Machine-learning estimates, not calculations

[ML-estimated r2SCAN+rVV10] Fd-3m LaNi2(111) on Pm-3m LaZn(110): work of separation = 1.8 J/m²
[ML-estimated r2SCAN+rVV10] P4/mmm BaNb7O9(001) on Fd-3m MgCu2(110): work of separation = 1.49 J/m²
[ML-estimated r2SCAN+rVV10] Pnma ZrGe(001) grown on I4/mmm NbPd3(101): work of separation = 3.55 J/m²
[ML-estimated r2SCAN+rVV10] Fm-3m ThGe(100) grown on P3121 BaZnO2(01-12) (remark: this method failed a lab check: work of separation): work of separation = 1.95 J/m²
[ML-estimated r2SCAN+rVV10] P-3m1 Ge2Sb2Te5(0001) grown on Fm-3m SrF2(111): work of separation = 0.28 J/m²
[ML-estimated r2SCAN+rVV10] P-3m1 Rb2PtC2(10-10) on I41/amd HfSiO4(101): work of separation = 0.74 J/m²
[ML-estimated r2SCAN+rVV10] P63/mmc Lu(10-11) on P-3m1 Pr2O3(0001) (remark: this method failed a lab check: work of separation): work of separation = 1.9 J/m²
[ML-estimated r2SCAN+rVV10] Pnnm CaCl2(010) grown on P4/nmm LaCuOSe(102): work of separation = 0.66 J/m²
[ML-estimated r2SCAN+rVV10] Pnma GeSe(001) grown on Fm-3m BaO(100): work of separation = 0.38 J/m²
[ML-estimated r2SCAN+rVV10] Pm-3n Nb3Pt(111) on Fm-3m MgO(100) (remark: this method failed a lab check: work of separation): work of separation = 1.21 J/m²
[ML-estimated r2SCAN+rVV10] P-31c Ti6O(0001) grown on Pm-3m YbHg(100): work of separation = 2.91 J/m²
[ML-estimated r2SCAN+rVV10] P21/c Pd7Se2(001) grown on Pm-3m YbIn(100): work of separation = 3.28 J/m²